Estimates for ideal, clean interfaces

Within ML-estimated r2SCAN+rVV10, IrSi(010) covered by Pa(110) is found to have a W_sep of 4.87 J m⁻².

Ti₂Se(010) covered by AuSn₄(001) was studied in ML-estimated r2SCAN+rVV10, where its W_sep equals 2.02 J m⁻².